| crystal | functional | remark | modulus of elasticity [GPa] |
|---|---|---|---|
| amorphous Al75Zn13Si12 oxide | ML-r2SCAN+rVV10 | a learned potential made the glass | 136 |